Within ML-r2SCAN+rVV10, Cd2Te3I2Cl2 (P-3m1, no. 164) is found to have an estimated band gap of 0.87 eV.
a-Si0.52Ta0.48Ox was studied in an ML model of a learned potential, where its mass per unit volume equals 4.42 g/cc.
Within ML-DFT-r2SCAN, Ba8CS6 (Fm-3m, no. 225) (T = 300 K) is found to have a phonon thermal conductivity of the isotopically pure crystal of 1.84 W/m·K.
Within ML-r2SCAN+rVV10, KBr (110) [Fm-3m]/LuN (100) [Fm-3m], fit 2 (remark: this method failed a lab check) is found to have a work of separation per unit area of 0.31 J/m2.
VRh on Si (111), with segregated Hf was studied in ML-DFT-r2SCAN, where its interface energy equals -0.81 J/m2.
Within ML-r2SCAN+rVV10, Hf2Zr3Ti5Be20(11-20) surface (R3m, no. 160) is found to have a γ_surf of 2.71 J/m2.
LaSn3 on AlGaN2 (000-1) was studied in ML-r2SCAN with HSE06 band edges (remark: this method failed a lab check), where its ΦBn equals 2.31 eV.
Within ML-r2SCAN+rVV10, BaSi2P2 (P4_2mc, no. 105) is found to have an estimated band gap of 0.91 eV.
Ag16BiGa8Er7S32 (I-4) was studied in ML-DFT-HSE06 (remark: 4f levels left out), where its estimated band gap equals 2.14 eV.
a-Te0.31Sb0.28Ge0.27Se0.14 was studied in ML-r2SCAN with HSE06's shift (remark: a learned potential made the glass; this method failed a lab check), where its estimated band gap energy by the Tauc method equals 0.47 eV.
Within ML-r2SCAN with HSE06 band edges, a zinc dopant on a sulfur site (Zn_S) in Cu3NbS4 (P-43m, no. 215) (remark: further charges may be stable) is found to have a (+/0) defect level above the top of the valence band of 1.28 eV.
the single-layer SnS/Ni (111) interface was studied in ML-r2SCAN+rVV10 with HSE06 band edges (remark: this method failed a lab check), where its ΦBn equals 0.77 eV.
Immm Nb3B4(001) on Fm-3m BaS(100) was studied in ML-r2SCAN+rVV10 (remark: this method failed a lab check), where its work of separation per unit area equals 1.18 J/m2.
Within ML-DFT-r2SCAN, the (100) surface of CrCoPt2 (P4/mmm) is found to have a γ_surf of 2.26 J/m2.
Within ML-DFT-r2SCAN, V2Ga5 on Si (100), with segregated Pd is found to have an interface energy of 0.83 J/m2.
CsAgP2H4O8 (Pccm, no. 49) (T = 300 K) was studied in ML-r2SCAN+U, where its phonon thermal conductivity of the isotopically pure crystal equals 0.82 W/m·K.
Nb0.52B0.29Co0.19 metallic glass was studied in ML-DFT-r2SCAN (remark: a learned potential made the glass), where its energy of formation equals -0.19 eV atom⁻¹.
amorphous Al63Si20Y17 oxynitride with 35% N was studied in ML-r2SCAN+rVV10 (remark: a learned potential made the glass), where its modulus of elasticity equals 156 GPa.
Ca2Ir (C2/m) was studied in ML-r2SCAN, quasi-harmonic to first order, where its r2SCAN-calculated average linear thermal expansivity at room temperature equals 13.3 ppm/K.
A dilute Hf dopant in Mo was studied in ML-DFT-r2SCAN, where its solution energy referenced to the solute's elemental chemical potential equals -0.46 eV.
Ba4W3O12 (R-3m, no. 166) was studied in ML-r2SCAN+rVV10, where its estimated band gap equals 0.00 eV.
Within ML-DFT-r2SCAN, BiPt2Se3 (P-3m1, no. 164) is found to have a bulk elastic modulus of 52 GPa.
Within ML-r2SCAN+rVV10, SiS2 (010) [Ibam]/SiC (110) [F-43m] (remark: this method failed a lab check) is found to have a work of separation per unit area of 0.37 J/m2.
amorphous SiO2/HfO2 with a mixed-oxide dipole layer (75% Be, 25% W) was studied in ML-DFT-r2SCAN (remark: a learned potential made the glass; this method failed a lab check; the HfO2 is largely crystalline), where its Vt shift equals 0.095 V.
PuSc2C (R-3m, no. 166) was studied in ML-DFT-r2SCAN, where its plasma frequency equals 1.55 eV.
Sr2LaBiTe3Se2 (P2_1/m, no. 11) was studied in ML-r2SCAN+rVV10, where its mh* equals 0.64 mₑ.
amorphous Hf86H14 at 2.281 g/cm³ was studied in ML-r2SCAN+rVV10 (remark: a learned potential made the glass), where its modulus of elasticity equals 96 GPa.
FeCeTaO6 (P2_12_12_1, no. 19) was studied in ML-DFT-HSE06, where its estimated band gap equals 3.09 eV.
Within ML-HSE06 + SOC, AlAs0.6875Sb0.3125/In0.3125Al0.6875As0.125Sb0.875 on In0.25Al0.75Sb(001) (remark: this method failed a lab check) is found to have a conduction band discontinuity ΔEc (positive if higher in In0.3125Al0.6875As0.125Sb0.875) of 0.55 eV.
La2Ir3GaGe4 (P-4m2, no. 115) was studied in ML-DFT-r2SCAN, where its estimated band gap equals 0.00 eV.
Within ML-r2SCAN+rVV10 with HSE06 band edges, an Al (111)/ZnWO4 (010) stack is found to have a ΦBn of 0.28 eV.
Within ML-DFT-r2SCAN, InCoSe (P3m1, no. 156) is found to have an E_form of -0.16 eV atom⁻¹.